Surrogate-model predictions

3C-carborundum, chromium substitutional on silicon adjacent to a zinc substitutional on carbon
functional: ML-predicted HSE06
binding energy E_b (isolated defects minus complex) for Cr_{Si}^{0} + Zn_{C}^{1+} ⇌ (Cr_{Si}-Zn_{C})^{1+}: 1.67 eV